Estimated by a model fitted to DFT

Crystal & Space group & Case & Theory & Result \\
\hline
alpha-quartz SiO2 & P3221 & P on Si's site next to interstitial Li & surrogate DFT-HSE06 & binding energy of the complex for $\mathrm{P_{Si}}^{+}$ + $\mathrm{Li_{i}}^{+}$ → ($\mathrm{P_{Si}}$-$\mathrm{Li_{i}}$)$^{2+}$ (> 0 is attractive) -1.33 eV \\
GaN & - & Mo atom occupying a Ga lattice site complexed with a native Ga interstitial & ML-predicted DFT-HSE06 & binding energy of the complex for $\mathrm{Mo_{Ga}}^{+}$ + $\mathrm{Ga_{i}}^{3+}$ → ($\mathrm{Mo_{Ga}}$-$\mathrm{Ga_{i}}$)$^{4+}$ (> 0 is attractive) -0.55 eV \\